Properties predicted by machine learning for real and hypothetical materials:

Calculations on Cs2CdV2O7 (P21/c) with ML-r²SCAN (remark: without LO-TO splitting) yield a highest-frequency Γ mode without LO–TO splitting of 953 cm-1.

With ML-r²SCAN, we obtain for KLaNi(CO)₆ (No. 163) (remark: without LO-TO splitting) a highest-frequency Γ mode without LO–TO splitting of 1952 cm-1.

With ML-r²SCAN, we obtain for Ca23InPaW7O48 (P1) (remark: without LO-TO splitting) a highest-frequency Γ mode without LO–TO splitting of 840 cm-1.

With ML-r2SCAN+rVV10, we obtain for Cs2AgTaS4 (Fddd) (remark: without LO-TO splitting) a highest-frequency Γ mode without LO–TO splitting of 427 cm-1.

With ML-r²SCAN, we obtain for Mg2SiSe4 (Pnma) (remark: without LO-TO splitting) a highest-frequency Γ mode without LO–TO splitting of 463 cm-1.

With ML-r2SCAN+rVV10, we obtain for BaSnS₃ (No. 31) (remark: without LO-TO splitting) a highest-frequency Γ mode without LO–TO splitting of 354 cm-1.

With ML-r²SCAN, we obtain for Bi₃(TeO₆)(BO₃) (No. 173) (remark: without LO-TO splitting) a highest-frequency Γ mode without LO–TO splitting of 1261 cm-1.

With ML-r²SCAN, we obtain for AgPtAsS₂ (No. 36) (remark: without LO-TO splitting) a highest-frequency Γ mode without LO–TO splitting of 381 cm-1.

Calculations on Gd₂MnO₅ (No. 166) with ML-HSE (remark: without LO-TO splitting) yield a highest-frequency Γ mode without LO–TO splitting of 714 cm-1.

Calculations on ReSe₃F (No. 13) with ML-r2SCAN+rVV10 (remark: without LO-TO splitting) yield a highest-frequency Γ mode without LO–TO splitting of 427 cm-1.

Calculations on LuTl₉PI₃O₇ (No. 2) with ML-r2SCANh (remark: without LO-TO splitting) yield a highest-frequency Γ mode without LO–TO splitting of 895 cm-1.

Calculations on Cr₂TeRh₂SO₁₂ (No. 102) with ML-r2SCAN+U (remark: without LO-TO splitting) yield a highest-frequency Γ mode without LO–TO splitting of 867 cm-1.

Calculations on KMg₂FeAlSi₃O₁₂ (No. 1) with ML-r²SCAN (remark: without LO-TO splitting) yield a highest-frequency Γ mode without LO–TO splitting of 1051 cm-1.

Calculations on Si₅O₂N₂ (No. 4) with ML-r²SCAN (remark: without LO-TO splitting) yield a highest-frequency Γ mode without LO–TO splitting of 944 cm-1.

With ML-r²SCAN, we obtain for Ca₃GaN₃ (No. 14) (remark: without LO-TO splitting) a highest-frequency Γ mode without LO–TO splitting of 632 cm-1.

With ML-r2SCANh, we obtain for Ba₃AlP₃ (No. 64) (remark: without LO-TO splitting) a highest-frequency Γ mode without LO–TO splitting of 408 cm-1.

Calculations on FrCdAuS₂ (No. 67) with ML-r2SCAN+rVV10 (remark: without LO-TO splitting) yield a highest-frequency Γ mode without LO–TO splitting of 341 cm-1.

Calculations on BaPbHf2Se2S4 (Pmn21) with ML-HSEsol (remark: without LO-TO splitting) yield a highest-frequency Γ mode without LO–TO splitting of 385 cm-1.

With ML-r²SCAN, we obtain for CaNd2CuO5 (P4/mbm) (remark: without LO-TO splitting) a highest-frequency Γ mode without LO–TO splitting of 657 cm-1.

With ML-r²SCAN, we obtain for Cu₄Ti₃Ge₃O₁₆ (No. 1) (remark: without LO-TO splitting) a highest-frequency Γ mode without LO–TO splitting of 856 cm-1.

Calculations on BaMnV2O8 (C2/m) with ML-r2SCAN+U (remark: without LO-TO splitting) yield a highest-frequency Γ mode without LO–TO splitting of 966 cm-1.

With ML-r²SCAN, we obtain for LaBiCrO6 (P-31c) (remark: without LO-TO splitting) a highest-frequency Γ mode without LO–TO splitting of 676 cm-1.

With ML-r²SCAN, we obtain for C₂₆H₃₆N₄O₈Zn (No. 2) (remark: without LO-TO splitting) a highest-frequency Γ mode without LO–TO splitting of 3381 cm-1.

With ML-r2SCAN+U, we obtain for CaMgCr₂P₄O₁₆ (No. 2) (remark: without LO-TO splitting) a highest-frequency Γ mode without LO–TO splitting of 1181 cm-1.

With ML-r2SCAN+U, we obtain for FeCrF₅ (No. 15) (remark: without LO-TO splitting) a highest-frequency Γ mode without LO–TO splitting of 629 cm-1.

With ML-HSE, we obtain for SrMgTe₂ (No. 166) (remark: without LO-TO splitting) a highest-frequency Γ mode without LO–TO splitting of 212 cm-1.

With ML-r²SCAN, we obtain for Zn₂GeO₄ (zinc germanate) (No. 2) (remark: without LO-TO splitting) a highest-frequency Γ mode without LO–TO splitting of 809 cm-1.

With ML-r2SCAN+rVV10, we obtain for C₁₀H₁₁CdNO₈ (No. 2) (remark: without LO-TO splitting) a highest-frequency Γ mode without LO–TO splitting of 3562 cm-1.

With ML-r²SCAN, we obtain for KBa(BH₄)₃ (No. 33) (remark: without LO-TO splitting) a highest-frequency Γ mode without LO–TO splitting of 2542 cm-1.

With ML-r²SCAN, we obtain for Mg2SiGeP4 (P21) (remark: without LO-TO splitting) a highest-frequency Γ mode without LO–TO splitting of 466 cm-1.

With ML-r2SCAN+rVV10, we obtain for In₂AlAsTe₃ (No. 8) (remark: without LO-TO splitting) a highest-frequency Γ mode without LO–TO splitting of 357 cm-1.

Calculations on NiTi₄V₇O₂₈ (No. 146) with ML-r²SCAN (remark: without LO-TO splitting) yield a highest-frequency Γ mode without LO–TO splitting of 1051 cm-1.